| compound | theory | remark | min(W_sep, 2γ_metal) [J/m²] |
|---|---|---|---|
| Ir(111) on Ga2O3(01−12) (corundum structure) | ML-r2SCAN+rVV10 | this method failed a lab check | 1.78 |
| Mo(110)–MgO(001) interface | ML-r2SCAN+rVV10 | this method failed a lab check | 0.90 |
| Mg(0001) on Pt2Si(101) (ThH2 structure) | ML-r2SCAN+rVV10 | this method failed a lab check | 1.38 |
| Cu(111)–LiCl(001) interface | ML-r2SCAN+rVV10 | this method failed a lab check | 0.382 |
| CuPd(110)–BaO(001) interface | ML-r2SCAN+rVV10 | this method failed a lab check | 1.10 |
| Al(111)–ZrC(110) interface | ML-r2SCAN+rVV10 | this method failed a lab check | 2.06 |
| Pt₃Sn(111)–PbWO₄(001) interface | ML-r2SCAN+rVV10 | this method failed a lab check | 0.64 |
| Mo(110)–WSi₂(110) interface | ML-r2SCAN+rVV10 | this method failed a lab check | 5.1 |